# Output of a DFT surrogate for known or invented materials

ML-r²SCAN+rVV10 run on Ta(110) deposited on cubic perovskite-structured KMgF3(110) finished: separation between the metal and substrate slabs = 2.00 Å
ML-DFT (r2SCAN) run on BaCa2Ga2 (C2/m) finished: elastic stiffness constant C44 = 18.0 GPa
ML-DFT (r2SCAN) run on SrLa3Au4 (I4/mmm) finished: Debye velocity = 1.62 km s⁻¹
ML-DFT (r2SCAN) run on La2TmPdN (P4/mmm) finished: bulk modulus under hydrostatic loading = 86 GPa
ML-DFT (r2SCAN) run on Sr2MgPt3Al4 (P-4m2) finished: fraction of incident sunlight absorbed by an opaque specimen = 30.3 %
ML-DFT (r2SCAN) run on Y2IrSn6 (Amm2) finished: optical dielectric constant (imaginary part, 633 nm) = 20.8
ML-DFT (r2SCAN) run on Mg5As3 (Pnma) finished: average imaginary part of the interband relative permittivity (800–2500 nm) = 6.7
ML-DFT (r2SCAN) run on Ta8W2Co (C2/m) finished: energy width ΔE of the hyperbolic window = 0.000 eV
ML-r²SCAN+rVV10 run on monoclinic TaTe2(20-1) with an orthorhombic ScSi(001) overlayer finished: work function of ScSi minus that of TaTe2 = -1.33 eV
ML-DFT (r2SCAN) run on GaPt7N16 (R-3) finished: cohesive energy Ec = 4.50 eV atom⁻¹
ML-r²SCAN with HSE06 band edges run on Ag2BeSnS4 (I-4), interstitial hydrogen (H_i), growth conditions giving the lowest defect formation energy (remark: further charges may be stable) finished: ΔEf(q = +1) with the Fermi energy at the VBM = 0.25 eV
ML-r²SCAN shifted to the HSE06 gap run on Pb5(PO4)3Br (P63/m) finished: n∞ = 2.03
ML-r²SCAN+rVV10 run on TaF (R-3m) finished: real part of the relative permittivity at 633 nm = 11.7
ML-r²SCAN + spin-orbit coupling run on Cs7Li3ZnSb2As2 (C2/c) finished: Eg (r2SCAN+SOC) = 1.18 eV
ML-r²SCAN+U shifted to the HSE06 gap run on Fe2GaO4 (I-4m2) finished: no(589 nm) = 1.96
ML-DFT (r2SCAN) run on C8H17NO8 (P-1), at 300 K finished: volumetric specific heat at constant volume = 2.02 MJ/(m³ K)
ML-DFT (r2SCAN) run on Mo4AgGaC2 (P63/mmc) finished: ε″ (interband, 0.5 eV) = 60
ML-DFT (r2SCAN) run on Pr2RhPt3 (R-3m) finished: electrical resistivity times electron mean free path (ρ·λ) for transport along the best axis = 14.3 ×10⁻¹⁶ Ω m²
ML-r²SCAN+U run on BaFe3O(VO4)3 (I-42d) finished: energy separation to the next valence band of the same spin = 0.002 eV
ML-DFT (r2SCAN) run on YHg2MoO6 (R-3m) finished: cohesive energy Ec = 4.61 eV atom⁻¹
ML-DFT (r2SCAN) run on NbZn12 (Im-3) finished: density of states at the Fermi level = 0.280 per eV per atom
ML-DFT (r2SCAN) run on MgAlN (Pnma) finished: ε″ (interband, 1 eV) = 10.4
ML-DFT (r2SCAN) run on Pt6InAs (P4/mmm) finished: daylight transmission at 10 nm thickness = 11.2 %
ML-r²SCAN+rVV10 run on Sr2TiGa (R3m) finished: ε″ (interband, 3 eV) = 6.06
ML-r²SCAN+rVV10 run on IrOsSbTeS2 (P21) finished: elastic stiffness constant C13 = 80 GPa
ML-DFT (r2SCAN) run on Mg4CoAgIn2 (P-6m2) finished: unscreened free-carrier plasma energy ħω_p = 3.76 eV
ML-DFT (r2SCAN) run on Mg2Pd8Te (Immm) finished: ε″ (interband, 0.75 eV) = 45.4
ML-r²SCAN+U run on CoBi2O6 (P-31m) finished: volume dependence of the magnetic moment, ∂ln m/∂ln V = 0.14
ML-DFT (r2SCAN) run on V4ZnThN2 (P-6m2) finished: ε″ (interband, 1.5 eV) = 31.1
ML-DFT (r2SCAN) run on HfTiS2O2 (C2), (11-2) surface finished: scalar surface stress ½ Tr f (positive if tensile) = 1.37 N/m
ML-DFT (r2SCAN) run on SrYNi2As2 (P-3m1) finished: 450 nm reflectance = 30.6 %
ML-DFT (r2SCAN) run on YTaIr2Bi2 (Pmn21) finished: r2SCAN gap without SOC = 0.58 eV